- amorphous Al53Zn33Ge14 oxide: ML-DFT (r2SCAN) (remark: a learned potential made the glass) static dielectric constant 10
- amorphous Al24.7Si6.9In6.9O61.4: ML-DFT (r2SCAN) (remark: a learned potential made the glass) static dielectric constant 9
- amorphous Ge26.3Zr7O66.7: ML-DFT (r2SCAN) (remark: a learned potential made the glass) static dielectric constant 8
- amorphous Ti20.8Ba6.3Nb4.6Ga3.5O64.7: ML-DFT (r2SCAN) (remark: a learned potential made the glass) static dielectric constant 22
- amorphous As35Ge11Y9Se45: ML-DFT (r2SCAN) (remark: a learned potential made the glass) static dielectric constant 13
- amorphous PSeS (atomic ratio P:Se:S = 4:88:8): ML-DFT (r2SCAN) (remark: a learned potential made the glass) static dielectric constant 8
- amorphous GeAsSbSe (atomic ratio Ge:As:Sb:Se = 5:30:17:48): ML-DFT (r2SCAN) (remark: a learned potential made the glass) static dielectric constant 16
- Si0.93Al0.04Ti0.03Ox glass: ML-DFT (r2SCAN) (remark: a learned potential made the glass) static dielectric constant 3.9